{"compound": "ZrC (001) covered by Pd (111)", "method": "ML-r²SCAN+rVV10", "remark": "this method failed a lab check", "work of adhesion (at most twice the metal's surface energy) [J/m²]": 3.19}